Estimates for ideal, clean interfaces

PrScO3 (100) with a perovskite CaSnO3 (010) overlayer by ML-r2SCAN+rVV10 -> work per unit area to separate the interface into two free surfaces 1.8 J/m²
ScB12 (110) with a NbGa3 (112) overlayer by ML-r2SCAN+rVV10 -> work per unit area to separate the interface into two free surfaces 3.1 J/m²
Fm-3m VN(100) on Pa-3 PdAs2(100) by ML-r2SCAN+rVV10 -> work per unit area to separate the interface into two free surfaces 1.7 J/m²
Pd7Se4 (010) with a Mo5Si3 (101) overlayer by ML-r2SCAN+rVV10 -> work per unit area to separate the interface into two free surfaces 3.5 J/m²
MgWO4 (110) with a Co2Si (001) overlayer by ML-r2SCAN+rVV10 (remark: this method failed a lab check: work of separation) -> work per unit area to separate the interface into two free surfaces 1.3 J/m²
Ba2ZrO4 (001) with a MoC (10-10) overlayer by ML-r2SCAN+rVV10 (remark: this method failed a lab check: work of separation) -> work per unit area to separate the interface into two free surfaces 0.8 J/m²
TaTe2 (20-1) with a Hf2Ge (112) overlayer by ML-r2SCAN+rVV10 -> work per unit area to separate the interface into two free surfaces 1.7 J/m²
CaAgAs (10-10) with a CrO2 (100) overlayer by ML-r2SCAN+rVV10 (remark: this method failed a lab check: work of separation) -> work per unit area to separate the interface into two free surfaces 1.7 J/m²
Pmc21 AlInN2(010) [wurtzite (10-10)] on I4/mmm Sr2ZnN2(110) by ML-r2SCAN+rVV10 -> work per unit area to separate the interface into two free surfaces 1.3 J/m²
I4/mcm Co2B(110) on P6/mmm YSi2(11-20) by ML-r2SCAN+rVV10 -> work per unit area to separate the interface into two free surfaces 4.2 J/m²
Co2AlSi2 (0001) with a Bi (0001) overlayer by ML-r2SCAN+rVV10 -> work per unit area to separate the interface into two free surfaces 0.6 J/m²
Si2N2O (100) with a BeSiN2 (100) overlayer by ML-r2SCAN+rVV10 -> work per unit area to separate the interface into two free surfaces 3.9 J/m²